Within ML-r2SCAN+rVV10, rhombohedral Lu$_{8}$As$_{3}$TeSe$_{4}$ (R$\bar{3}$m) is found to have a plasma frequency of 4.19 eV.